Surrogate-model predictions

SrTiO$_{3}$(110) covered by Mg$_{2}$Si(111) / surrogate r2SCAN+rVV10 / separation work: 1.07 J m-2
Cd(0001) on MoO2(100) (tugarinovite structure) / surrogate r2SCAN+rVV10 (remark: this method has passed no lab check, and failed one on pairs that react) / ideal work of separation (W$_{sep}$): 0.74 J m-2
Ba$_{2}$ZnAs$_{2}$(110) covered by Ti$_{2}$AlC(0001) / surrogate r2SCAN+rVV10 (remark: this method failed a lab check: work of separation) / separation work: 1.49 J m-2
MoC(10$\bar{1}$0) covered by MgPd(100) / surrogate r2SCAN+rVV10 / separation work: 3.41 J m-2
P42/mnm ZnSb2O6(100) on P4/nmm LaOCl(001) / surrogate r2SCAN+rVV10 / separation work: 0.33 J m-2
Pm-3m ZrIr3(111) on C2/c Ta2O5(100) / surrogate r2SCAN+rVV10 (remark: this method failed a lab check: work of separation) / separation work: 1.92 J m-2
Pb(111)–In$_{2}$O$_{3}$(11$\bar{2}$0) (corundum structure) interface / surrogate r2SCAN+rVV10 (remark: this method failed a lab check: a work of adhesion's change between two substrates) / ideal work of separation (W$_{sep}$): 0.78 J m-2
MgAl$_{2}$Se$_{4}$(0001) covered by Cu$_{2}$CdSnS$_{4}$(001) / surrogate r2SCAN+rVV10 / separation work: 0.23 J m-2
P63/mmc Zr(10-11) on Pnna BiTaO4(100) / surrogate r2SCAN+rVV10 (remark: this method failed a lab check: work of separation) / separation work: 3.63 J m-2
TiAl(101) covered by Ti$_{3}$Ge(101) / surrogate r2SCAN+rVV10 / separation work: 3.44 J m-2
Os(0001) on TiO2-ended BaTiO3(001) (cubic perovskite structure) / surrogate r2SCAN+rVV10 (remark: this method failed a lab check: a work of adhesion's change between two substrates) / ideal work of separation (W$_{sep}$): 2.12 J m-2
NdB$_{6}$(111) covered by Cu$_{3}$Au(111) / surrogate r2SCAN+rVV10 / separation work: 1.93 J m-2
AlB2-type YSi$_{2}$(10$\bar{1}$1) covered by YbSi$_{2}$(10$\bar{1}$1) / surrogate r2SCAN+rVV10 / separation work: 1.76 J m-2
Cmcm TaB(010) on Pa-3 MgSe2(110) / surrogate r2SCAN+rVV10 (remark: this method failed a lab check: work of separation) / separation work: 3.35 J m-2
Zr$_{5}$Te$_{6}$(10$\bar{1}$0) covered by ZrH$_{2}$(101) / surrogate r2SCAN+rVV10 / separation work: 1.24 J m-2
CdAs$_{2}$(110) covered by WS$_{2}$(0001) / surrogate r2SCAN+rVV10 / separation work: 0.5 J m-2
WS$_{2}$(0001) covered by Mo(100) / surrogate r2SCAN+rVV10 (remark: this method failed a lab check: work of separation) / separation work: 1.57 J m-2
Mg(10$\bar{1}$1) covered by ErSb(100) / surrogate r2SCAN+rVV10 / separation work: 1.18 J m-2
LaS(100) covered by MgCu$_{2}$(110) / surrogate r2SCAN+rVV10 / separation work: 1.72 J m-2
WS$_{2}$(0001) covered by Tc(10$\bar{1}$1) / surrogate r2SCAN+rVV10 (remark: this method failed a lab check: work of separation) / separation work: 1.28 J m-2
Ag$_{2}$BaS$_{2}$(0001) covered by Ru$_{7}$B$_{3}$(0001) / surrogate r2SCAN+rVV10 (remark: this method failed a lab check: work of separation) / separation work: 2.21 J m-2
LiTl(100) covered by TiSi(001) / surrogate r2SCAN+rVV10 / separation work: 1.61 J m-2
Ag(110) covered by LaZn$_{5}$(11$\bar{2}$1) / surrogate r2SCAN+rVV10 / separation work: 2.09 J m-2
Pnma Cr3C2(001) on Pc Ag2ZnSiO4(010) / surrogate r2SCAN+rVV10 (remark: this method failed a lab check: work of separation) / separation work: 2.41 J m-2